ML estimates for real and hypothetical materials

ML-r2SCAN+rVV10 predicts that amorphous Si43Nb43Al14 oxide (remark: a learned potential made the glass) has a Young's modulus of 62 GPa.

ML-r2SCAN+rVV10 predicts that Sr₀.₅₂O₀.₄₈ glass (3.126 g/cm3) (remark: a learned potential made the glass) has a Young's modulus of 97 GPa.